# Properties predicted by machine learning for possibly hypothetical materials (not calculations)

At the ML-r²SCAN+rVV10 level, CsBiMgTe3 (No. 11) (at 300 K) shows a lattice thermal conductivity κ_pure of isotopically pure material of 0.68 W/m·K.